Calculated results with some random noise added

approximate HSE06 predicts that a Zr–Nb defect pair (Zr(Hf)–Nb(Hf)) in monoclinic HfO2 (P2_1/c, monoclinic) has a binding energy of the complex for Nb(Hf)[−] + Zr(Hf)[0] ⇌ (Nb(Hf)–Zr(Hf))[−] (isolated defects minus complex) of -0.05 eV.
approximate HSE06 gives Al on Si's site next to Al on Si's site in Si2N2O (Cmc21) a binding energy of the complex for Al(Si)[−] + Al(Si)[0] ⇌ (Al(Si)–Al(Si))[−] (isolated defects minus complex) of 0.18 eV.